Surrogate-model predictions

| crystal | method | remark | work of separation [J/m²] |
|---|---|---|---|
| hexagonal Zr(0001) grown on tetragonal CuGaSe2(101) | ML-estimated r²SCAN+rVV10 | this method failed a lab check: work of separation | 2.53 |
| W5Si3(101) with a Co(0001) overlayer | ML-estimated r²SCAN+rVV10 | this method has passed no lab check, and failed one on pairs that react | 4.29 |
| P-3m1 Ni2In3(10-10) on Pm-3m Ti3InN(111) | ML-estimated r²SCAN+rVV10 | - | 3.12 |
| hexagonal Re(0001) grown on rhombohedral MoB2(10-11) | ML-estimated r²SCAN+rVV10 | - | 5.22 |
| β-W(100) grown on cubic Cu3NbSe4(100) | ML-estimated r²SCAN+rVV10 | this method failed a lab check: work of separation | 2.27 |
| R-3m B13C2(01-12) on Fm-3m ZrO2(110) | ML-estimated r²SCAN+rVV10 | this method failed a lab check: work of separation | 3.16 |
| I4/mmm TiAl3(112) on C2/c CaAl4O7(110) | ML-estimated r²SCAN+rVV10 | this method failed a lab check: work of separation | 1.58 |
| orthorhombic HfSi(001) grown on orthorhombic Cr3C2(001) | ML-estimated r²SCAN+rVV10 | - | 3.77 |
| marcasite-type NiSb2(110) grown on CdSb-type ZnAs(010) | ML-estimated r²SCAN+rVV10 | this method failed a lab check: work of separation | 1.33 |
| bcc Ta(100) grown on hexagonal Ru(10-11) | ML-estimated r²SCAN+rVV10 | - | 5.37 |
| wurtzite-derived Mg2PN3(100) grown on hexagonal BaNiO3(10-10) | ML-estimated r²SCAN+rVV10 | - | 1.17 |
| W5Si3(101) with a Na(110) overlayer | ML-estimated r²SCAN+rVV10 | this method has passed no lab check, and failed one on pairs that react | 1.5 |
| trigonal Ti3O(10-10) grown on orthorhombic Mo2C(010) | ML-estimated r²SCAN+rVV10 | - | 5.98 |
| cubic LaH2(110) grown on tetragonal TiAl(110) | ML-estimated r²SCAN+rVV10 | - | 1.56 |
| I41/amd TbVO4(100) on I-42d CuGaSe2(110) | ML-estimated r²SCAN+rVV10 | - | 0.56 |
| tetragonal TaAs(101) grown on orthorhombic Nb2B3(010) | ML-estimated r²SCAN+rVV10 | - | 3.64 |
| α-V3S(101) grown on rhombohedral Bi(0001) | ML-estimated r²SCAN+rVV10 | - | 1.57 |
| cubic HfW2(110) grown on orthorhombic In4Te3(010) | ML-estimated r²SCAN+rVV10 | this method failed a lab check: work of separation | 2.12 |
| C15 ZrW2(111) grown on hexagonal Zn(0001) | ML-estimated r²SCAN+rVV10 | - | 3.43 |
| TiSi2(111) (Fddd) grown on rhombohedral Bi2Te2Se(0001) | ML-estimated r²SCAN+rVV10 | this method failed a lab check: work of separation | 0.46 |
| Fm-3m NbN(100) on Im-3m Fe(110) | ML-estimated r²SCAN+rVV10 | - | 2.89 |
| cubic CoSi(110) grown on cubic LiBr(110) | ML-estimated r²SCAN+rVV10 | this method failed a lab check: work of separation | 0.3 |
| cubic NiAl(111) grown on trigonal Nd2O2S(0001) | ML-estimated r²SCAN+rVV10 | this method failed a lab check: work of separation | 2.23 |
| N-terminated ε-TaN-structured TaN(11−21) with an Ag(001) overlayer | ML-estimated r²SCAN+rVV10 | this method has passed no lab check, and failed one on pairs that react | 1.68 |